Estimated by a model fitted to DFT

## h-BN (P63/mmc), In on B's site next to O on N's site
ML-predicted hybrid DFT (HSE06) results
complex binding energy (positive means attraction) for neutral pair from neutral constituents: 3.07 eV

## diamond cubic Si, substitutional Ag next to substitutional Ag
ML-hybrid DFT (HSE06) results
complex binding energy (positive means attraction) for Ag_Si^{-} + Ag_Si^{0} ⇌ (Ag_Si–Ag_Si)^{-}: 1.82 eV

## wurtzite AlN (P63mc), I on N's site next to interstitial H
surrogate hybrid DFT (HSE06) results
complex binding energy (positive means attraction) for I_N^{2+} + H_i^{-} ⇌ (I_N–H_i)^{+}: 1.77 eV

## α-Al2O3, Ni at an interstitial site next to Nb incorporated on the Al sublattice
ML-predicted hybrid DFT (HSE06) results
complex binding energy (positive means attraction) for Nb_Al^{2-} + Ni_i^{0} ⇌ (Nb_Al–Ni_i)^{2-}: 1.53 eV

## beta-Ga2O3 (C2/m), Cu at an interstitial site next to B incorporated on the Ga sublattice
surrogate hybrid DFT (HSE06) results
complex binding energy (positive means attraction) for B_Ga^{0} + Cu_i^{-} ⇌ (B_Ga–Cu_i)^{-}: 0.88 eV

## ordered Hf0.5Zr0.5O2 (Pc), Ta incorporated on the Hf sublattice next to Be incorporated on the Hf sublattice, chemically ordered alloy
surrogate hybrid DFT (HSE06) results
complex binding energy (positive means attraction) for Be_Hf^{-} + Ta_Hf^{+} ⇌ (Be_Hf–Ta_Hf)^{0}: 0.43 eV

## wurtzite GaN (P63mc), Y incorporated on the Ga sublattice next to Ta incorporated on the Ga sublattice
ML-estimated hybrid DFT (HSE06) results
complex binding energy (positive means attraction) for Ta_Ga^{+} + Y_Ga^{0} ⇌ (Ta_Ga–Y_Ga)^{+}: 0.24 eV

## antiferrodistortive SrTiO3, Mn at an interstitial site next to Mn incorporated on the Ti sublattice
surrogate hybrid DFT (HSE06) results
complex binding energy (positive means attraction) for Mn_Ti^{0} + Mn_i^{2+} ⇌ (Mn_Ti–Mn_i)^{2+}: 0.56 eV